# Values estimated by a neural network for possibly hypothetical materials (not calculations)

compound; theory; γ_int [J/m^2]
Nb3In on InGaP2(001); ML-DFT (r2SCAN); -0.13
AlAs(001) covered by Rh₂Sn; ML-DFT (r2SCAN); 0.55
AlP(001) covered by AuCu₃; ML-DFT (r2SCAN); 0.95
Si(111) covered by MgRh; ML-DFT (r2SCAN); -0.89
Ir on ZnO(0001); ML-DFT (r2SCAN); 2.38
AlGaSb₂(001) covered by CaMg₂; ML-DFT (r2SCAN); -0.85
InGaAs₂(110) covered by TaCr₂; ML-DFT (r2SCAN); 1.00
Ge(001) covered by MgGa₂; ML-DFT (r2SCAN); 0.57
Ga₂AsSb(001) covered by Tl; ML-DFT (r2SCAN); 0.54
InGaAs₂(001) covered by LaSi₂; ML-DFT (r2SCAN); -0.42
β-Ga₂O₃(100) covered by V₃Si; ML-DFT (r2SCAN); -0.08
ZnS(001) covered by TaV₂; ML-DFT (r2SCAN); 0.15
AlN(101̄0) covered by Ru₂Si; ML-DFT (r2SCAN); 2.35
AlGaAs₂(001) covered by Ni₂B; ML-DFT (r2SCAN); 1.36
Ga₂AsSb(110) covered by Pt₂Ge; ML-DFT (r2SCAN); 0.11
O-terminated diamond(001) covered by Ni₃Ge; ML-DFT (r2SCAN); -0.80
4H-SiC(0001̄) covered by Hf; ML-DFT (r2SCAN); -0.47
Ti3Ir on GaAs(001); ML-DFT (r2SCAN); 0.12
GaP(001) covered by Hf₂Pd; ML-DFT (r2SCAN); 0.02
H-terminated diamond(111) covered by Pd₂B; ML-DFT (r2SCAN); 0.25
CdZnTe₂(001) covered by ZrRh₃; ML-DFT (r2SCAN); 0.52
AlAs(001) covered by TaNi₃; ML-DFT (r2SCAN); 1.15
O-terminated diamond(001) covered by YRh₅; ML-DFT (r2SCAN); -2.74
Sr5Ge3 on GaSb(001); ML-DFT (r2SCAN); -0.72